1. Zr₁₂RuIn₃ in No. 123: ML-DFT (r2SCAN) E_form -0.25 eV atom⁻¹